Estimates for ideal, clean interfaces

Compound; Theory; Remark; Result
B27-TiB(210)/rock-salt gadolinium antimonide (100); surrogate r2SCAN+rVV10; -; work per unit area to separate the interface into two free surfaces 2.15 J/m^2
β′-NbRu(101)/cubic scandium trialuminide (100); surrogate r2SCAN+rVV10; -; work per unit area to separate the interface into two free surfaces 3.84 J/m^2
hexagonal YGa2(10-11)/fcc silver(110); surrogate r2SCAN+rVV10; -; work per unit area to separate the interface into two free surfaces 2.13 J/m^2
tetragonal BaZrN2(001)/orthorhombic scandium aluminate (100); surrogate r2SCAN+rVV10; -; work per unit area to separate the interface into two free surfaces 0.99 J/m^2
CuZn(110) on RuB2(110) (ruthenium diboride structure); surrogate r2SCAN+rVV10; this method has passed no lab check, and failed one on pairs that react; reversible work per unit area to separate the interface into two free surfaces 3 J/m^2
hexagonal lanthanum fluoride selenide (10-10)/cubic sodium chloride (100); surrogate r2SCAN+rVV10; -; work per unit area to separate the interface into two free surfaces 0.21 J/m^2
Cmcm Pd3S(001) on Pm-3m TmTl(100); surrogate r2SCAN+rVV10; -; work per unit area to separate the interface into two free surfaces 3.98 J/m^2
Im-3m Li(100) on R-3m NaLuS2(10-14); surrogate r2SCAN+rVV10; this method failed a lab check: work of separation; work per unit area to separate the interface into two free surfaces 0.68 J/m^2
orthorhombic zirconium monosilicide (111)/scheelite calcium tungstate (001); surrogate r2SCAN+rVV10; this method failed a lab check: work of separation; work per unit area to separate the interface into two free surfaces 0.96 J/m^2
beryllium(0001) bonded to yttrium oxide (110); surrogate r2SCAN+rVV10; this method failed a lab check: a work of adhesion's change between two substrates; reversible work per unit area to separate the interface into two free surfaces 1.52 J/m^2
hexagonal titanium(0001)/rhombohedral RbHoS2(0001); surrogate r2SCAN+rVV10; this method failed a lab check: work of separation; work per unit area to separate the interface into two free surfaces 0.36 J/m^2
trigonal Ti3O(0001)/trigonal BaMg2P2(0001); surrogate r2SCAN+rVV10; this method failed a lab check: work of separation; work per unit area to separate the interface into two free surfaces 1.89 J/m^2
cubic titanium nitride (100)/orthorhombic BiTi8O7(010); surrogate r2SCAN+rVV10; -; work per unit area to separate the interface into two free surfaces 2.05 J/m^2
cubic yttrium dihydride (111)/cubic Pd3Sn(111); surrogate r2SCAN+rVV10; -; work per unit area to separate the interface into two free surfaces 2.19 J/m^2
monoclinic molybdenum dioxide (100)/cubic cobalt disilicide (111); surrogate r2SCAN+rVV10; -; work per unit area to separate the interface into two free surfaces 1.7 J/m^2
Fm-3m NiSi2(111) on P63/mmc V2AlC(0001); surrogate r2SCAN+rVV10; -; work per unit area to separate the interface into two free surfaces 4.04 J/m^2
Im-3m Mo(100) on Pm-3m YZn(100); surrogate r2SCAN+rVV10; -; work per unit area to separate the interface into two free surfaces 3.77 J/m^2
cubic hafnium nitride (100)/hexagonal carbon(0001); surrogate r2SCAN+rVV10; -; work per unit area to separate the interface into two free surfaces 0.77 J/m^2
I41/amd Zr9S2(001) on Pnnm OsSb2(101); surrogate r2SCAN+rVV10; this method failed a lab check: work of separation; work per unit area to separate the interface into two free surfaces 3.46 J/m^2
hexagonal ruthenium(10-11)/hexagonal Nb5N6(0001); surrogate r2SCAN+rVV10; -; work per unit area to separate the interface into two free surfaces 2.84 J/m^2
monoclinic scandium niobate (110)/orthorhombic dicesium trisulfide (010); surrogate r2SCAN+rVV10; -; work per unit area to separate the interface into two free surfaces 0.4 J/m^2
L12 trinickel silicide (110)/monoclinic Nb2Se(001); surrogate r2SCAN+rVV10; -; work per unit area to separate the interface into two free surfaces 2.65 J/m^2
tetragonal niobium phosphide (001)/fluorite-type nickel disilicide (111); surrogate r2SCAN+rVV10; -; work per unit area to separate the interface into two free surfaces 4.06 J/m^2
CsCl-type LiTl(110)/orthorhombic strontium zinc oxide (001); surrogate r2SCAN+rVV10; this method failed a lab check: work of separation; work per unit area to separate the interface into two free surfaces 1.34 J/m^2